Si channel with an a-B₀.₅Si₀.₅O₀.₇N₀.₇ dielectric | ML-r²SCAN with hybrid band edges (remark: a learned potential made the glass; this method failed a lab check) | CBO (barrier for electrons) 2.9 eV
amorphous Al0.8Ga0.2O1.5 on Si | ML-r²SCAN with hybrid band edges (remark: a learned potential made the glass; this method failed a lab check) | CBO (barrier for electrons) 0.9 eV
WS₂ monolayer channel with an a-Hf₀.₉Si₀.₁O₁.₄₅N₀.₃₆ dielectric | ML-r²SCAN with hybrid band edges (remark: a learned potential made the glass; this method failed a lab check) | CBO (barrier for electrons) 1.7 eV
InAs channel with an a-Er₀.₆Sc₀.₄O₁.₅ dielectric | ML-r²SCAN with hybrid band edges (remark: a learned potential made the glass; this method failed a lab check; 4f levels left out) | CBO (barrier for electrons) 3.3 eV
amorphous Al0.5Si0.5O1.07N0.46 on Si | ML-r²SCAN with hybrid band edges (remark: a learned potential made the glass; this method failed a lab check) | CBO (barrier for electrons) 1.8 eV
InGaAs₂ channel with an a-Y₀.₈Ga₀.₂O₁.₅ dielectric | ML-r²SCAN with hybrid band edges (remark: a learned potential made the glass; this method failed a lab check) | CBO (barrier for electrons) 2.4 eV
WSe₂ monolayer channel with an a-Y₀.₉La₀.₁O₁.₂₉N₀.₁₄ dielectric | ML-r²SCAN with hybrid band edges (remark: a learned potential made the glass; this method failed a lab check) | CBO (barrier for electrons) 2.7 eV
MoS₂ monolayer channel with an a-InPrO₃ dielectric | ML-r²SCAN with hybrid band edges (remark: a learned potential made the glass; this method failed a lab check; 4f levels left out) | CBO (barrier for electrons) 1.7 eV
GaN channel with an a-La₀.₉Y₀.₁O₁.₅ dielectric | ML-r²SCAN with hybrid band edges (remark: a learned potential made the glass; this method failed a lab check) | CBO (barrier for electrons) 1.7 eV
3C-SiC channel with an a-Ti₀.₆Hf₀.₄O₂ dielectric | ML-r²SCAN with hybrid band edges (remark: a learned potential made the glass; this method failed a lab check) | CBO (barrier for electrons) 1.1 eV
GaN channel with an a-BaSnO₃ dielectric | ML-r²SCAN with hybrid band edges (remark: a learned potential made the glass; this method failed a lab check) | CBO (barrier for electrons) 0.1 eV
WS₂ monolayer channel with an a-B₀.₇Al₀.₃O₁.₀₉N₀.₂₇ dielectric | ML-r²SCAN with hybrid band edges (remark: a learned potential made the glass; this method failed a lab check) | CBO (barrier for electrons) 2.5 eV